Estimated by a model fitted to DFT

pentatantalum trisilicide (211)/actinium dihydride (111) stack; ML-estimated r2SCAN+rVV10; work of separation 2.02 J/m²
I-43m Pd16S7(110) on Im-3m Mo(110); ML-estimated r2SCAN+rVV10; work of separation 4.04 J/m²
P4/mmm FePt(101) on P4/mbm Mo3B2(100); ML-estimated r2SCAN+rVV10; work of separation 4.19 J/m²
Fm-3m YSe(100) on Pmc21 ScAlN2(010) [wurtzite (10-10)]; ML-estimated r2SCAN+rVV10 (remark: this method failed a lab check: work of separation); work of separation 1.42 J/m²
diplatinum silicide (100)/Sm2O2Se(01-11) stack; ML-estimated r2SCAN+rVV10 (remark: this method failed a lab check: work of separation); work of separation 1.12 J/m²
cobalt aluminide (110)/iridium oxide (101) stack; ML-estimated r2SCAN+rVV10; work of separation 3.44 J/m²
tetragonal yttrium disilicide (103)/sodium chloride (110) stack; ML-estimated r2SCAN+rVV10 (remark: this method failed a lab check: work of separation); work of separation 0.36 J/m²
tungsten carbide (10-11)/lanthanum niobate (010) stack; ML-estimated r2SCAN+rVV10 (remark: this method failed a lab check: work of separation); work of separation 1.82 J/m²
Ca3PN(110)/rubidium hexachloroplatinate (110) stack; ML-estimated r2SCAN+rVV10; work of separation 1.11 J/m²
InGaAs2(001) [zincblende (100)]/indium phosphide (110) stack; ML-estimated r2SCAN+rVV10; work of separation 0.79 J/m²
P63/mmc Ti(0001) on Cmcm YSi(010); ML-estimated r2SCAN+rVV10; work of separation 2.46 J/m²
tantalum carbide (100)/SiC2N4(100) stack; ML-estimated r2SCAN+rVV10 (remark: this method failed a lab check: work of separation); work of separation 1.21 J/m²
titanium aluminide (001)/strontium tungstate (001) stack; ML-estimated r2SCAN+rVV10 (remark: this method failed a lab check: work of separation); work of separation 1.94 J/m²
SmRh(100)/erbium arsenide (100) stack; ML-estimated r2SCAN+rVV10; work of separation 2.42 J/m²
niobium gallium carbide (10-10)/diyttrium carbide (0001) stack; ML-estimated r2SCAN+rVV10; work of separation 1.82 J/m²
titanium diantimonide (112)/YIr2(111) stack; ML-estimated r2SCAN+rVV10; work of separation 3.35 J/m²
PtSn2(110)/silicon carbide (110) (F-43m) stack; ML-estimated r2SCAN+rVV10 (remark: this method failed a lab check: work of separation); work of separation 2.01 J/m²
iridium(001)/bismuth oxide (−101) stack; ML-estimated r2SCAN+rVV10 (remark: this method failed a lab check: a work of adhesion's change between two substrates); work of separation 1.61 J/m²
magnesium antimonide (01-11)/magnesium stannide (111) stack; ML-estimated r2SCAN+rVV10; work of separation 0.54 J/m²
tetragonal barium titanate (110)/Bi2In4S9(100) stack; ML-estimated r2SCAN+rVV10; work of separation 0.79 J/m²
YbHg(100)/hafnium monosilicide (110) stack; ML-estimated r2SCAN+rVV10; work of separation 1.93 J/m²
CaO2H2(0001)/calcium sulfate (100) stack; ML-estimated r2SCAN+rVV10; work of separation 0.36 J/m²
ruthenium ditelluride (110)/calcium bromide (010) stack; ML-estimated r2SCAN+rVV10; work of separation 0.59 J/m²
YCuS2(100)/strontium orthotitanate (001) stack; ML-estimated r2SCAN+rVV10; work of separation 0.51 J/m²
F-43m AgI(110) on Pa-3 PtP2(110); ML-estimated r2SCAN+rVV10; work of separation 0.67 J/m²
copper dialuminide (211)/Hf5Te4(110) stack; ML-estimated r2SCAN+rVV10; work of separation 1.46 J/m²
Pm-3m FeNi3(100) on P6422 TaSi2(10-11); ML-estimated r2SCAN+rVV10; work of separation 4.86 J/m²
copper germanide (001)/aluminum(100) stack; ML-estimated r2SCAN+rVV10; work of separation 2.26 J/m²
Y(0001) on NbO(110) (niobium monoxide structure); ML-estimated r2SCAN+rVV10 (remark: this method has passed no lab check, and failed one on pairs that react); work of separation 3.29 J/m²
silver(100)/hexagonal carbon(0001) stack; ML-estimated r2SCAN+rVV10; work of separation 0.46 J/m²
P-3m1 Ta2C(01-11) on Fm-3m Ag(111); ML-estimated r2SCAN+rVV10; work of separation 2.45 J/m²
P4/mmm TiAl(101) on R3m GeTe(11-20); ML-estimated r2SCAN+rVV10 (remark: this method failed a lab check: work of separation); work of separation 1.73 J/m²